Task: estimate the ML-r²SCAN result for Ga5Al [I4/mcm, no. 140].
Answer: ρ × λ (worst axis) 10.0 ×10⁻¹⁶ Ω m²

Q: What does ML-r²SCAN give for Ge2Pt4Cu3Sn [P-4m2, no. 115]?
A: The ρ × λ (worst axis) is 17.6 ×10⁻¹⁶ Ω m².

Task: estimate the ML-r2SCAN+rVV10 result for YSnBi2 [P4/mmm, no. 123].
Answer: ρ × λ (worst axis) 12.7 ×10⁻¹⁶ Ω m²

Q: What does ML-r²SCAN give for ScMn2Mg5 [I4/mmm]?
A: The ρ × λ (worst axis) is 27.0 ×10⁻¹⁶ Ω m².

Q: What does ML-r²SCAN give for V2Ru3In [P-3m1, no. 164]?
A: The ρ × λ (worst axis) is 34.9 ×10⁻¹⁶ Ω m².

Q: What does ML-r²SCAN give for Hf5Zr7B6N8 [P-1]?
A: The ρ × λ (worst axis) is 32.1 ×10⁻¹⁶ Ω m².

Task: estimate the ML-r²SCAN result for PtAu2Mg [P4/mmm, no. 123].
Answer: ρ × λ (worst axis) 24.3 ×10⁻¹⁶ Ω m²

Task: estimate the ML-r²SCAN result for Sc2GaN [Cmcm, no. 63].
Answer: ρ × λ (worst axis) 48.7 ×10⁻¹⁶ Ω m²

Task: estimate the ML-r²SCAN result for Ta2Pt3Zn [P4/mmm].
Answer: ρ × λ (worst axis) 15.2 ×10⁻¹⁶ Ω m²

Task: estimate the ML-r²SCAN result for Mg2Rh3Pt [R-3m, no. 166].
Answer: ρ × λ (worst axis) 13.6 ×10⁻¹⁶ Ω m²

Task: estimate the ML-r²SCAN result for Zr2Pd2C3 [C2/m].
Answer: ρ × λ (worst axis) 33.1 ×10⁻¹⁶ Ω m²

Q: What does ML-r²SCAN give for CaRhPt2 [Aem2, no. 39]?
A: The ρ × λ (worst axis) is 17.5 ×10⁻¹⁶ Ω m².

Q: What does ML-r²SCAN give for Cu3Zn4Ga [C2/m]?
A: The ρ × λ (worst axis) is 11.6 ×10⁻¹⁶ Ω m².

Task: estimate the ML-r²SCAN result for Pt2PZn8 [Immm, no. 71].
Answer: ρ × λ (worst axis) 30.5 ×10⁻¹⁶ Ω m²

Q: What does ML-r²SCAN give for ZrMn6Al6 [I4/mmm, no. 139]?
A: The ρ × λ (worst axis) is 40.7 ×10⁻¹⁶ Ω m².

Q: What does ML-r²SCAN give for Y12Co3Ir3Pt10 [Immm, no. 71]?
A: The ρ × λ (worst axis) is 39.7 ×10⁻¹⁶ Ω m².

Q: What does ML-r²SCAN give for Ba3Ca3Y3Ga6Pt2 [Imm2]?
A: The ρ × λ (worst axis) is 73 ×10⁻¹⁶ Ω m².

Task: estimate the ML-r²SCAN result for La7Zn45Cu4Au9 [I-4m2, no. 119].
Answer: ρ × λ (worst axis) 34.9 ×10⁻¹⁶ Ω m²

Task: estimate the ML-r²SCAN result for Y5CuGa2 [I4/mcm].
Answer: ρ × λ (worst axis) 40.1 ×10⁻¹⁶ Ω m²

Task: estimate the ML-r²SCAN result for La2SiBPd3Au3 [R-3m, no. 166].
Answer: ρ × λ (worst axis) 27.4 ×10⁻¹⁶ Ω m²

Q: What does ML-r²SCAN give for GaPd8In2 [Immm, no. 71]?
A: The ρ × λ (worst axis) is 19.1 ×10⁻¹⁶ Ω m².

Q: What does ML-r²SCAN give for Hg3Zn2F9 [P-3m1, no. 164]?
A: The ρ × λ (worst axis) is 107 ×10⁻¹⁶ Ω m².

Task: estimate the ML-r²SCAN result for AcScTl [P6_3/mmc, no. 194].
Answer: ρ × λ (worst axis) 35.8 ×10⁻¹⁶ Ω m²

Task: estimate the ML-r²SCAN result for Ca2AlGe2 [P4/mbm, no. 127].
Answer: ρ × λ (worst axis) 26.4 ×10⁻¹⁶ Ω m²

Q: What does ML-r²SCAN give for RaHf2F11 [Ibam, no. 72]?
A: The ρ × λ (worst axis) is 193 ×10⁻¹⁶ Ω m².

Task: estimate the ML-r²SCAN result for ErLuZr2Mn2Ru2 [P4/mmm, no. 123].
Answer: ρ × λ (worst axis) 19.8 ×10⁻¹⁶ Ω m²

Task: estimate the ML-r²SCAN result for Li7Sb6Te7 [Fmmm, no. 69].
Answer: ρ × λ (worst axis) 354 ×10⁻¹⁶ Ω m²

Task: estimate the ML-r²SCAN result for Bi2NiRh3Si4 [P-4m2, no. 115].
Answer: ρ × λ (worst axis) 29.5 ×10⁻¹⁶ Ω m²

Q: What does ML-r²SCAN give for Fe2MnNiN [P4/mmm]?
A: The ρ × λ (worst axis) is 17.2 ×10⁻¹⁶ Ω m².

Task: estimate the ML-r²SCAN result for SmPd5Au4 [Cmmm, no. 65].
Answer: ρ × λ (worst axis) 25.1 ×10⁻¹⁶ Ω m²

Task: estimate the ML-r²SCAN result for HfTiBiAs [P-3m1, no. 164].
Answer: ρ × λ (worst axis) 53 ×10⁻¹⁶ Ω m²

Q: What does ML-r²SCAN give for Ca5SnIr4 [P1]?
A: The ρ × λ (worst axis) is 88 ×10⁻¹⁶ Ω m².